Machine-learning estimates, not calculations

formula & symmetry & case & method & remark & result \\
\hline
3C-GaP & - & Be-for-Ga substitution complexed with a Ti-for-Ga substitution & ML-DFT-HSE06 & - & binding energy (positive if they attract) (Fermi level at the conduction band's bottom) -0.28 eV \\
diamond cubic Si & Fd-3m, cubic & C at a substitutional site complexed with Cl at a substitutional site & ML-estimated DFT-HSE06 & - & binding energy (positive if they attract) (Fermi level at the conduction band's bottom) 1.3 eV \\
theta-Al2O3 & C2/m & vacancy of O next to interstitial Na & ML-DFT-HSE06 & shallow levels aren't counted & transition level above valence band (+3/+1) 2.65 eV \\
sinoite (Si$_{2}$N$_{2}$O) & - & La-for-Si substitution complexed with a P-for-Si substitution & ML-estimated DFT-HSE06 & shallow levels aren't counted & transition level above valence band (0/-2) 5.22 eV \\
4H-SiC & P63mc & Ga on C's site next to a vacancy of Si & surrogate DFT-HSE06 & shallow levels aren't counted & transition level above valence band (+1/0) 1.02 eV \\
wurtzite ZnO & P63mc & interstitial F next to interstitial N & ML-estimated DFT-HSE06 & - & binding energy (positive if they attract) (F_i(0) + N_i(+1) → F_i–N_i(+1)) 1.72 eV \\
h-BN & - & Al-for-B substitution complexed with an In-for-B substitution & estimated DFT-HSE06 & shallow levels aren't counted & transition level above valence band (0/-1) 4.65 eV \\
monoclinic HfO2 & P21/c & B on Hf's site next to Zr on Hf's site & ML-predicted DFT-HSE06 & - & binding energy (positive if they attract) (B_Hf(-2) + Zr_Hf(0) → B_Hf–Zr_Hf(-2)) 0.1 eV \\
rutile TiO$_{2}$ & P4$_{2}$/mnm, tetragonal & Al-for-Ti substitution complexed with a C interstitial defect & ML-estimated DFT-HSE06 & shallow levels aren't counted & transition level above valence band (+1/0) 2.44 eV \\
Ge-I & - & F at a substitutional site complexed with Ga at a substitutional site & ML-estimated DFT-HSE06 & shallow levels aren't counted & transition level below conduction band (+2/+1) 0.44 eV \\
wurtzite BeO & - & Li-for-Be substitution complexed with a S-for-O substitution & ML-estimated DFT-HSE06 & shallow levels aren't counted & transition level above valence band (+2/+1) 0.65 eV \\
2H-WS$_{2}$ & - & Y-for-W substitution complexed with a S vacancy & ML-predicted DFT-HSE06 & shallow levels aren't counted & transition level above valence band (0/-1) 0.59 eV \\
InGaZnO$_{4}$ & P2/m, monoclinic & La-for-In substitution complexed with a Na-for-Zn substitution, long-range-ordered alloy & surrogate DFT-HSE06 & - & binding energy (positive if they attract) (La_In(0) + Na_Zn(-1) → La_In–Na_Zn(-1)) 0.02 eV \\
monoclinic Ga$_{2}$O$_{3}$ & - & Mg-for-Ga substitution complexed with a Ga interstitial & estimated DFT-HSE06 & - & binding energy (positive if they attract) (between neutral defects) 4.17 eV \\
cubic BAs & F-43m, cubic & Cl-for-As substitution complexed with a Cu-for-B substitution & surrogate DFT-HSE06 & shallow levels aren't counted & transition level above valence band (+1/0) 0.31 eV \\
wurtzite AlN & P63mc & La on Al's site next to Si on N's site & estimated DFT-HSE06 & shallow levels aren't counted & transition level above valence band (+1/0) 2.45 eV \\
hexagonal La$_{2}$O$_{3}$ & - & Hf-for-La substitution complexed with an I-for-O substitution & ML-estimated DFT-HSE06 & shallow levels aren't counted & transition level above valence band (+2/0) 4.49 eV \\
rutile SnO2 & P42/mnm & Ta on Sn's site next to interstitial C & ML-predicted DFT-HSE06 & shallow levels aren't counted & transition level above valence band (+5/+3) 1.32 eV \\
fluorite-type CaF$_{2}$ & - & Au$_{\mathrm{i}}$ diffusion, singly negative & surrogate DFT-HSE06 & - & migration barrier 1.06 eV \\
Cu$_{2}$O & Pn-3m, cubic & N-for-O substitution complexed with a P-for-O substitution & ML-predicted DFT-HSE06 & - & binding energy (positive if they attract) (N_O(0) + P_O(+1) → N_O–P_O(+1)) 1.14 eV \\
rhombohedral perovskite LaAlO$_{3}$ & - & Nb-for-Al substitution complexed with a Be interstitial defect & ML-estimated DFT-HSE06 & - & binding energy (positive if they attract) (between neutral defects) 0.79 eV \\
wurtzite GaN & P63mc & Mg on Ga's site next to a vacancy of Ga & ML-DFT-HSE06 & - & binding energy (positive if they attract) (Mg_Ga(-1) + v_Ga(0) → Mg_Ga–v_Ga(-1)) 0.03 eV \\
monoclinic ZrO2 & P21/c & Mg on Zr's site next to interstitial Cr & surrogate DFT-HSE06 & shallow levels aren't counted & transition level below conduction band (0/-1) 1.92 eV \\
alpha-quartz SiO$_{2}$ & - & Be-for-Si substitution complexed with a Se-for-O substitution & estimated DFT-HSE06 & - & binding energy (positive if they attract) (Be_Si(-1) + Se_O(0) → Be_Si–Se_O(-1)) 2.53 eV \\